Surrogate-model predictions

Q: What does estimated r2SCAN+rVV10 give for a film of SrRuO3(010) (Pnma) on ScAl3(110) (Pm-3m)?
A: The interface separation energy is 4.3 J/m2.

Task: estimate the estimated r2SCAN+rVV10 result for a film of YPt3(110) (Pm-3m) on LaRh(010) (Cmcm).
Answer: interface separation energy 3.66 J/m2

Task: estimate the estimated r2SCAN+rVV10 result for a film of YCo5(0001) (P6/mmm) on Ir(111) (Fm-3m).
Answer: interface separation energy 4.8 J/m2

Q: What does estimated r2SCAN+rVV10 give for a film of ZrIr3(100) (Pm-3m) on Ru(10-11) (P6_3/mmc)?
A: The interface separation energy is 5.71 J/m2.

Task: estimate the estimated r2SCAN+rVV10 result for Hf(0001) on CaTiO3(001) (orthorhombic perovskite structure) (remark: this method failed a lab check: a work of adhesion's change between two substrates).
Answer: work of interfacial separation per unit area 2.46 J/m2

Q: What does estimated r2SCAN+rVV10 give for a film of BeS(111)B (F-43m) on GaGeTe(0001) (R-3m)?
A: The interface separation energy is 0.23 J/m2.

Q: What does estimated r2SCAN+rVV10 give for a film of In(101) (I4/mmm) on SrSn(001) (Cmcm)?
A: The interface separation energy is 1.08 J/m2.

Q: What does estimated r2SCAN+rVV10 give for a film of ScAl3(111) (Pm-3m) on Co(111) (Fm-3m)?
A: The interface separation energy is 3.56 J/m2.

Q: What does estimated r2SCAN+rVV10 give for a film of TiO2(112) (I4_1/amd) on HoN(100) (Fm-3m)?
A: The interface separation energy is 0.89 J/m2.

Q: What does estimated r2SCAN+rVV10 give for a film of BiFeO3(11-20) (R3c) on CaGeN2(001) (I-42d)?
A: The interface separation energy is 2.62 J/m2.

Q: What does estimated r2SCAN+rVV10 give for a film of NiSb2(010) (Pnnm) on AgAuF4(110) (I4/mcm) (remark: this method failed a lab check: work of separation)?
A: The interface separation energy is 0.94 J/m2.

Q: What does estimated r2SCAN+rVV10 give for a film of TiAl(001) (P4/mmm) on ZrPtGe(100) (Pnma)?
A: The interface separation energy is 4.39 J/m2.